amorphous Y–Ge–La–O–N (21.2 at.% Y, 19.5 at.% Ge, 1.7 at.% La, 25.9 at.% O and 31.7 at.% N) by ML-r2SCAN with HSE06's shift (remark: a learned potential made the glass; this method failed a lab check) → estimated E_Tauc 3.4 eV
CaNi2As (space group P-3m1, #164) by ML-GGA-PBEsol → estimated band gap 0.0 eV
Hf4MoSe5 (space group P63/mmc) by ML-r²SCAN → estimated band gap 0.0 eV
amorphous Al52Si43Ga5 oxide by ML-r²SCAN (remark: a learned potential made the glass) → formation energy per atom (ΔEf) -3.0 eV atom⁻¹
uranic oxide (space group P4/nmm, #129), (001) surface, from the bulk band edges by ML-HSE → ionization potential (IP) 8.7 eV
junction between Ge and In0.75Ga0.25P, coherently strained to (110)-oriented GaAs by ML-HSE06 with spin–orbit coupling (remark: this method failed a lab check) → conduction band offset Ec(second layer) − Ec(first layer) 0.1 eV
Cu2MgSiSe2S2 (space group Fmm2, #42), Cl atom occupying a Se lattice site by ML-r2SCAN with HSE06 band edges (remark: further charges may be stable) → (0/−1) defect level above the top of the valence band 1.9 eV
junction between β-Al0.5Ga1.5O3 and β-Al0.5In0.5GaO3, coherently strained to (001)-oriented β-Al0.75Ga1.25O3 by an ML model of a dielectric-dependent hybrid with spin–orbit coupling (remark: this method failed a lab check) → conduction band offset Ec(second layer) − Ec(first layer) -0.5 eV
BiNp2N2 (space group I4/mmm) by ML-HSE → estimated band gap 0.0 eV
amorphous FeCoBP (atomic ratio Fe:Co:B:P = 60:30:6:4) by ML-r²SCAN (remark: a learned potential made the glass) → mass density (ρ) 7.8 g cm⁻³
TiB/GaN(000-1) interface by ML-r2SCAN with HSE06 band edges (remark: this method failed a lab check) → barrier height ΦBn 0.3 eV
amorphous Si52B38Al10 oxide by ML-r2SCAN+rVV10 (remark: a learned potential made the glass) → mass density (ρ) 2.1 g cm⁻³